film of hexagonal Yb3Si5(10-10) on cubic ZrRu(111) / ML-r²SCAN+rVV10 (remark: this method failed a lab check) / interface separation energy 4.1 J m⁻²
amorphous B41Si34Al25 oxide / ML-r²SCAN+rVV10 (remark: a learned potential made the glass) / modulus of elasticity 54 GPa
triclinic As3 Ir1 O9 (001) surface (space group P-1) / ML-r2SCAN / γ_surf 0.6 J m⁻²
tetragonal Al3 Ni4 Si1 (space group P4/mmm) / ML-PBEsol / intrinsic resistivity at 300 K 8 μΩ·cm
cubic Y3Al5O12(110) contacted by fcc Ag(110) / ML-r²SCAN+rVV10 with HSE06 band edges (remark: this method failed a lab check) / barrier height ΦBn 2.7 eV
orthorhombic Ag1 In3 Se5 (space group Imm2) / ML-r²SCAN+rVV10 / effective mass of electrons 0.11 m0
HfO2/CoV interface / ML-r2SCAN (remark: a learned potential made the glass) / work of adhesion Wad for rigid separation 2.9 J m⁻²
PdTe2 contact to monolayer HfSe2 / ML-r²SCAN+rVV10 with HSE06 band edges (remark: this method failed a lab check) / barrier height ΦBn 0.3 eV
cubic Al1 Au1 Cu3 (space group P213) / ML-r2SCAN / modulus of rigidity (G) 43 GPa
cubic BaTe(100)/hexagonal K3P(0001) heterostructure / ML-r²SCAN+rVV10 with HSE06 band edges / VBO (BaTe − K3P) -1.3 eV
trigonal B15 C3 Ca1 Li1 N12 (0001) surface (space group P-3) / ML-r2SCAN / IP 3.4 eV
Na3LiZr2S6 (space group C2/m) / ML-r2SCAN / modulus of rigidity (G) 31 GPa